Estimates, from a fitted model

Table. ML-estimated lattice parameter a [nm].
SmY$_{11}$Mn (I4/mmm): 0.98
NaYRe$_{4}$H$_{8}$O$_{20}$ (P$\bar{4}$n2): 0.94
BaLi$_{2}$GeO$_{4}$ (I$\bar{4}$2m): 0.560
Ba$_{2}$TaCrCu$_{2}$O$_{8}$ (P4/mmm): 0.441
YbSi$_{2}$Zn$_{2}$ (I4/mmm): 0.416
Ca$_{4}$NbP$_{4}$ (P$\bar{4}$3n): 0.93
Sr2CaN2 (I4/mmm): 0.413
Nd$_{3}$NiInS$_{7}$ (P6$_{3}$): 0.99
Y$_{2}$InP$_{2}$ (P4/mbm): 0.535
BaMn1.84Mg0.16Al9 (P6/mmm): 0.94
Pr$_{2}$Mn$_{3}$Ge$_{5}$ (P4/mnc): 0.584
Zn$_{0.76}$Mg$_{0.24}$Ga$_{2}$O$_{4}$ (Fd$\bar{3}$m): 0.83
BaTlF$_{3}$ (Pm$\bar{3}$m): 0.472
Cu$_{0.34}$Zn$_{0.66}$Cr$_{2}$Se$_{4}$ (Fd$\bar{3}$m): 1.10
TlGe (P4/mmm): 0.410
InAsRu$_{5}$ (P4/mmm): 0.404
Y$_{0.95}$Pr$_{0.05}$B$_{5.9}$ (Pm$\bar{3}$m): 0.417
Tm$_{2}$BiO$_{2}$ (I4/mmm): 0.379
Nb$_{2}$O (P4/nmm): 0.420
LaFe$_{4}$Cu (P6/mmm): 0.563
FeTe$_{6}$O$_{13}$ (R$\bar{3}$): 0.98
AlNi$_{2}$Si$_{2}$ (I4/mmm): 0.378
Zr$_{0.9}$Nb$_{0.1}$N (Fm$\bar{3}$m): 0.526
Cu$_{1.4175}$In$_{0.4725}$Ni$_{0.9}$Pd$_{0.21}$P (I$\bar{4}$): 0.78
Ga$_{0.886}$Fe$_{0.8075}$Mn$_{0.1425}$Si$_{0.164}$ (Pm$\bar{3}$m): 0.608
BaMg$_{2}$N$_{2}$ (P$\bar{3}$m1): 0.384
magnesium hexafluorotitanate (R$\bar{3}$): 0.546
CsCeSeS (R$\bar{3}$m): 0.444
Yb$_{2}$Al$_{4}$Ge$_{2}$Rh (I4/mmm): 0.424
AgCrTe$_{2}$ (P$\bar{3}$m1): 0.395
Hf$_{2.25}$Zr$_{0.75}$N$_{4}$ (I$\bar{4}$3d): 0.65
YGa2Pd5 (I4/mmm): 0.426